Estimates for ideal, clean interfaces

[ML-r²SCAN+rVV10] Ta₂N(10-10) [P-31m]/Tm₂O₂S(01-11) [P-3m1] interface (remark: this method failed a lab check: work of separation): work per unit area to separate the interface into two free surfaces = 2.36 J/m²